Estimates from a network trained on simulations for known or invented materials (not first-principles results):

Calculations on YIr on CdTe(001) with ML-r²SCAN yield an interface energy of -0.2 J/m².
With ML-r2SCAN+rVV10, we obtain for P4/mbm Hf3Ge2(110) on F-43m CdSe(110) (remark: this method failed a lab check) a work of separation of 2.2 J/m².
With an ML model of the study of adsorption in HSE06+D4 (starting from r2SCAN's structures), we obtain for Ga2Pt9W(102) (space group P4/mmm) an adsorption energy of H2O by HSE06+D4 of -1.0 eV.
Calculations on Nb3Os on InGaP2(110) with ML-r2SCAN with HSE06 band edges (remark: this method failed a lab check) yield an electron barrier of 0.8 eV.
Calculations on a MoSi/ZrO2 gate stack with ML-r²SCAN (remark: a learned potential made the glass) yield a unrelaxed work of separation of 1.6 J/m².
With an ML model of a dielectric-dependent hybrid with spin–orbit coupling, we obtain for the junction between LaInO3 and SrZr0.25Ti0.75O3 on LaAl0.75Ga0.25O3(001) (remark: this method failed a lab check) a hole barrier from the first layer into the second of 0.5 eV.
With ML-r²SCAN, we obtain for Ir3RhLa4 (space group Pmm2) an energy of formation of -0.8 eV/atom.
Calculations on the (120) surface of Lu3AlO6 (space group P-4) with ML-r²SCAN yield an ionization energy of 5.4 eV.
Calculations on Ti2Zr4La3As4C3(010) (space group Cm) with an ML model of the study of adsorption in HSE06+D4 (starting from r2SCAN's structures) yield an adsorption energy of N by HSE06+D4 of -2.3 eV.
Calculations on a carbon-for-nitrogen substitution in ZrBaN2 (space group P4/nmm) with ML-r2SCAN with HSE06 band edges (remark: further charges may be stable) yield a transition level above valence band (+1/0) of 0.5 eV.
Calculations on V8Co (space group I4/mmm) with ML-r²SCAN yield a bulk modulus of 187 GPa.
Calculations on In4Tl8Te9Se9 (space group Cm) with ML-r2SCAN+D4 yield a shear modulus of 9 GPa.